Learned estimates of DFT results for known or invented materials (not calculations).

Calculations on tetragonal LaYGa₆ in P4/mmm with ML-r2SCAN yield a highest plasma frequency of 6.34 eV.

Calculations on tetragonal Ni₇SbS₂ in I4/mmm with ML-r2SCAN yield a highest plasma frequency of 4.24 eV.

Calculations on monoclinic Y₂Mg₂Ga in C2/c with ML-r2SCAN yield a highest plasma frequency of 2.91 eV.

With ML-r2SCAN, we obtain for tetragonal Ca₂MgAg₄Cu₃ in P4̄m2 a highest plasma frequency of 5.89 eV.

Calculations on orthorhombic Pd₂SbAs₂P in Pca2₁ with ML-r2SCAN yield a highest plasma frequency of 3.01 eV.

With ML-r2SCAN, we obtain for Cu3Si in P-1 a highest plasma frequency of 6.64 eV.

Calculations on tetragonal Zr₆Ga₂₂NiAg₂ in P4/mmm with ML-r2SCAN yield a highest plasma frequency of 4.59 eV.

Calculations on ZnWMn2 in P4/mmm with ML-r2SCAN yield a highest plasma frequency of 4.37 eV.

Calculations on tetragonal Y₂ZrPt₄Si₃ in P4̄m2 with ML-r2SCAN yield a highest plasma frequency of 3.26 eV.

With ML-r2SCAN, we obtain for Th5NbN4 in R-3m a highest plasma frequency of 4.10 eV.

Calculations on monoclinic CaAuPdBi₂ in P2₁/m with ML-r2SCAN yield a highest plasma frequency of 3.95 eV.

With ML-r2SCAN, we obtain for rhombohedral Ba₂RhScGa₆ in R3̄m a highest plasma frequency of 2.74 eV.

With ML-r2SCAN, we obtain for orthorhombic YGa₆Ni₃Sn₁₂Rh₁₅ in Fmmm a highest plasma frequency of 3.80 eV.

Calculations on rhombohedral CuSnS₂ in R3̄m with ML-r2SCAN yield a highest plasma frequency of 4.19 eV.

Calculations on trigonal BaIrSb in P3m1 with ML-r²SCAN+rVV10 yield a highest plasma frequency of 4.29 eV.

With ML-r²SCAN+rVV10, we obtain for orthorhombic Ta₉Ni₂Te₃Pd₂Se₇ in Pmm2 a highest plasma frequency of 2.40 eV.